Approximate values: calculated results with some random noise added.

Result for the Se_Si defect at film site 13 of Si/a-Ti0.50Si0.50 interface sample 8 (coordination environment: 6 Ti, 1 Si), approximate r2SCAN (VASP, relaxed, k points: 4) level, impurity segregation energy from the bulk: about -2.0 eV.
The predicted impurity segregation energy from the bulk for Ga substituting for Si in plane 5 (site 3, 4 Si neighbors) at the a-Ti0.50Si0.50/Si interface, wide sample 3, using approximate r2SCAN (VASP, relaxed, k points: 3), is about -0.80 eV.
The table lists the approximate r2SCAN (VASP, unrelaxed, k points: 2) impurity segregation energy from the bulk for Ga substituting for Si in plane 3 (site 2, 4 Si neighbors) at the a-Ti0.50Si0.50/Si interface, sample 1 as about -0.33 eV.
If you need the impurity segregation energy from the bulk for Sn-doped a-Zr0.50Si0.50/Si contact sample 2 (dopant on Si site 2, layer 2, coordination: 1 Zr + 4 Si), approximate HSE06 + SOC gives about -0.22 eV.
The approximate HSE06 + SOC impurity segregation energy from the bulk for As substituting for Si in plane 4 (site 1, 4 Si neighbors) at the a-Zr0.50Si0.50/Si interface, sample 1 is -0.9 eV.
The approximate r2SCAN (Ansatz, on VASP's structure, k points: 4, spin orbit: False) prediction for the impurity segregation energy from the bulk of Sb for Si in plane 4 (site 1, with 4 Si as neighbours) at a contact of amorphous Pt0.50Si0.50 on Si, sample 1 is about -0.80 eV.
Property: impurity segregation energy from the bulk; system: the tin dopant occupying germanium site 3 in atomic plane 1, surrounded by 1 Ni, 1 Ge and 2 Si atoms, in sample 2 of the interface between Si0.5Ge0.5 and amorphous Ni0.50(Si,Ge)0.50; approximate r2SCAN (VASP, unrelaxed, k points: 4, spin orbit: False) value: -0.4 eV.
Our approximate HSE06 + SOC estimate of the impurity segregation energy from the bulk for Sn substituting for Si in plane 4 (site 1, 4 Si neighbors) at the a-Hf0.50Si0.50/Si interface, sample 2 is 0.31 eV.
For Se for Si in plane 1 (site 1, with 2 Ti and 3 Si as neighbours) at a contact of amorphous Ti0.33Si0.67 on Si, sample 1, the impurity segregation energy from the bulk expected from approximate r2SCAN (VASP, relaxed) is about -1.15 eV.
For S for Si in plane 1 (site 2, with 2 Ti and 3 Si as neighbours) at a contact of amorphous Ti0.50Si0.50 on Si, sample 13, the impurity segregation energy from the bulk expected from approximate r2SCAN (Ansatz, on VASP's structure) is -1.70 eV.
We consider Sn substituting for Si in plane 2 (site 2, 4 Si neighbors) at the a-Ti0.33Si0.67/Si interface, sample 4, for which the approximate HSE06 + SOC impurity segregation energy from the bulk is about 0.20 eV.
Here the impurity segregation energy from the bulk for B for Si in plane 3 (site 2, with 4 Si as neighbours) at a contact of amorphous Ti0.50Si0.50 on Si, sample 22 is given by approximate HSE06 (VASP, unrelaxed) as about -0.83 eV.
Evaluating the impurity segregation energy from the bulk for an amorphous Ti0.62(Si,Ge)0.38 contact to Si0.5Ge0.5 with S replacing Ge at film site 6 (neighbors: 7 Ti + 2 Si, sample 4) with approximate r2SCAN (VASP, unrelaxed, k points: 4) gives about -2.56 eV.
Within the approximate r2SCAN (VASP, relaxed) approximation, the impurity segregation energy from the bulk for As-doped a-Ti0.62Si0.38/Si contact sample 2 (dopant on Si site 4, layer 2, coordination: 1 Ti + 4 Si) takes the value about -0.82 eV.
Result for Sb for Si in plane 3 (site 1, with 3 Ge and 1 Si as neighbours) at a contact of amorphous Ti0.33(Si,Ge)0.67 on Si0.5Ge0.5, sample 4, approximate r2SCAN (VASP, relaxed) level, impurity segregation energy from the bulk: about -0.5 eV.
In the approximate r2SCAN (VASP, relaxed) description of In substituting for Si in plane 2 (site 1, 4 Si neighbors) at the a-Ti0.33Si0.67/Si interface, sample 4, the impurity segregation energy from the bulk is -0.41 eV.
Next is the B_Si defect at film site 11 of Si/a-Ti0.50Si0.50 interface sample 8 (coordination environment: 7 Ti, 2 Si), where approximate r2SCAN (VASP, relaxed) puts the impurity segregation energy from the bulk at about -0.71 eV.
The approximate HSE06 + SOC value of the impurity segregation energy from the bulk for the Ga_Si defect coordinated to 3 Ge and 1 Si at site 1 in plane 3 of Si0.5Ge0.5/a-Ti0.50(Si,Ge)0.50 junction sample 4 is about -0.6 eV.
